# A fitted model's guesses

When BaIrRh in Imma, orthorhombic is calculated with ML-r2SCAN, the transverse sound velocity is 1.9 km s⁻¹. We ran ML-r2SCAN on Ag$_4$Co$_2$Ir$_8$Sn$_9$ in R$\bar{3}$m, rhombohedral and found that its transverse sound velocity is 2.0 km s⁻¹. We ran ML-r2SCAN on Ge$_5$Mn$_2$Re$_3$ in Pnma, orthorhombic and found that its transverse sound velocity is 2.9 km s⁻¹. When Mg$_5$Mn$_4$PSb$_5$ in R3, rhombohedral is calculated with ML-r²SCAN+rVV10, the transverse sound velocity is 2.3 km s⁻¹. We ran ML-r²SCAN+rVV10 on As$_2$O$_6$S in P2$_1$2$_1$2, orthorhombic and found that its transverse sound velocity is 2.0 km s⁻¹. We ran ML-r2SCAN on La$_5$Pt$_3$RhSi$_6$Sn in C2, monoclinic and found that its transverse sound velocity is 2.5 km s⁻¹. We ran ML-r2SCAN on BaNi5Ga3 in I4/mmm and found that its transverse sound velocity is 2.2 km s⁻¹. We ran ML-r2SCAN on P$_2$PtRuSr in I$\bar{4}$m2, tetragonal and found that its transverse sound velocity is 2.2 km s⁻¹. When BaPa$_2$Te$_6$ in P$\bar{3}$1m, trigonal is calculated with ML-r²SCAN+rVV10, the transverse sound velocity is 1.2 km s⁻¹. We ran ML-r2SCAN on AlLiNi$_2$ in I4/mmm, tetragonal and found that its transverse sound velocity is 3.5 km s⁻¹. We ran ML-r2SCAN on Al$_6$Ba$_2$LaPd$_3$ in P6$_3$/mmc, hexagonal and found that its transverse sound velocity is 2.5 km s⁻¹. When Ca$_2$Ge$_6$MnRh$_4$ in Ibam, orthorhombic is calculated with ML-r2SCAN, the transverse sound velocity is 2.5 km s⁻¹. We ran ML-r²SCAN+rVV10 on Ba$_5$CdCu$_4$ in F$\bar{4}$3m, cubic and found that its transverse sound velocity is 1.5 km s⁻¹. When Y4MgRu2Zn in R-3m is calculated with ML-r2SCAN, the transverse sound velocity is 2.2 km s⁻¹. When Cu8Ge2B3 in Pmmn is calculated with ML-r2SCAN, the transverse sound velocity is 2.8 km s⁻¹. We ran ML-r2SCAN on BaGa$_2$Ir$_3$ in P6/mmm, hexagonal and found that its transverse sound velocity is 2.5 km s⁻¹.